Machine-learning estimates, not calculations

formula	method	remark	W_sep [J m-2]
Fm-3m Cs2PbCl6(111) on Fm-3m Rb2O(111)	ML-estimated r2SCAN+rVV10	-	0.84
P6222 TaGe2(10-10) on Cmcm NiB(010)	ML-estimated r2SCAN+rVV10	-	2.62
Fm-3m LiH(100) on Fm-3m Na2O(111)	ML-estimated r2SCAN+rVV10	-	0.37
Cmcm ZrSi(010) on P63/mmc Dy(10-10)	ML-estimated r2SCAN+rVV10	-	2.69
Fe (110) on a TiAl-terminated antiperovskite-structured Ti3AlN (001) substrate	ML-estimated r2SCAN+rVV10	this method has passed no lab check, and failed one on pairs that react	3.71
ScAl3 (100) [Pm-3m] on a CaAg (010) [Cmcm] substrate	ML-estimated r2SCAN+rVV10	-	1.58
V3Sb (100) [Pm-3n] on a SnO2 (100) [P42/mnm] substrate	ML-estimated r2SCAN+rVV10	this method failed a lab check: work of separation	3.88
TiSi2 (001) [Fddd] on a HfH2 (112) [I4/mmm] substrate	ML-estimated r2SCAN+rVV10	-	2.67
CrB4 (101) [Pnnm] on an YAg (100) [Pm-3m] substrate	ML-estimated r2SCAN+rVV10	-	3.21
Cu3Au (100) [Pm-3m] on a TiGe2 (010) [Fddd] substrate	ML-estimated r2SCAN+rVV10	-	2.9
SiO2 (001) [I-42d] on an Ag2GeO3 (001) [P212121] substrate	ML-estimated r2SCAN+rVV10	-	2.14
Pnma PdGe(011) on P63/mmc V2AlC(0001)	ML-estimated r2SCAN+rVV10	-	3.38
Sc3InN (111) [Pm-3m] on a V2O5 (001) [P21/m] substrate	ML-estimated r2SCAN+rVV10	this method failed a lab check: work of separation	3.92
Pnma SrHfO3(001) on F-43m BeTe(100)	ML-estimated r2SCAN+rVV10	-	1.72
NiSb2 (010) [Pnnm] on a Pd2B (101) [Pnnm] substrate	ML-estimated r2SCAN+rVV10	-	1.88
Ir2P (110) [Fm-3m] on a TaNi2 (001) [I4/mmm] substrate	ML-estimated r2SCAN+rVV10	-	4.31
Cmcm TiSi2(021) on R-3m LaCuO2(01-12)	ML-estimated r2SCAN+rVV10	this method failed a lab check: work of separation	1.44
Hf (0001) [P63/mmc] on a SrZrO3 (110) [Pm-3m] substrate	ML-estimated r2SCAN+rVV10	this method failed a lab check: work of separation	2.44
NiGe (011) [Pnma] on a Rb2PtC2 (10-10) [P-3m1] substrate	ML-estimated r2SCAN+rVV10	this method failed a lab check: work of separation	0.7
Pb (001) on a La-terminated X1 oxyorthosilicate-structured La2SiO5 (010) substrate	ML-estimated r2SCAN+rVV10	this method failed a lab check: a work of adhesion's change between two substrates	0.53
Ti5Se4 (100) [I4/m] on a GaN (110) [F-43m] substrate	ML-estimated r2SCAN+rVV10	this method failed a lab check: work of separation	0.74
Zr (0001) on a MnP-structured NiGe (210) substrate	ML-estimated r2SCAN+rVV10	this method has passed no lab check, and failed one on pairs that react	3.43
Pt3Ge (101) [I4/mcm] on a CuAl2 (211) [I4/mcm] substrate	ML-estimated r2SCAN+rVV10	-	3.59
TiAl (101) on a Sr-terminated orthorhombic perovskite-structured SrHfO3 (101) substrate	ML-estimated r2SCAN+rVV10	this method failed a lab check: a work of adhesion's change between two substrates	1.1
LuMg (110) [Pm-3m] on a TiTe2 (0001) [P-3m1] substrate	ML-estimated r2SCAN+rVV10	-	1.61
Mo5Ge3 (101) [I4/mcm] on a Ta2N (10-10) [P-31m] substrate	ML-estimated r2SCAN+rVV10	-	4.61
V (100) [Im-3m] on a CaHCl (001) [P4/nmm] substrate	ML-estimated r2SCAN+rVV10	this method failed a lab check: work of separation	0.45
CaAg (001) [Cmcm] on a MgI2 (0001) [P-3m1] substrate	ML-estimated r2SCAN+rVV10	this method failed a lab check: work of separation	0.27
LaCu2 (10-11) [P6/mmm] on a NbC (100) [Fm-3m] substrate	ML-estimated r2SCAN+rVV10	-	2.08
Au(001) on YTaO4(010) (M′-fergusonite structure)	ML-estimated r2SCAN+rVV10	this method failed a lab check: a work of adhesion's change between two substrates	0.61
Ag(111) on Mo-ended SrMoO3(001) (cubic perovskite structure)	ML-estimated r2SCAN+rVV10	this method has passed no lab check, and failed one on pairs that react	1.33
NbAs (101) [I41md] on a Zr (10-10) [P63/mmc] substrate	ML-estimated r2SCAN+rVV10	-	3.66